Ga6AgSr in P4/mmm, #123 by ML-r2SCAN -> resistivity times mean free path along worst axis 34.6 ×10⁻¹⁶ Ω m²
Ga5Ni in I4/mcm, #140 by ML-r2SCAN -> resistivity times mean free path along worst axis 26.0 ×10⁻¹⁶ Ω m²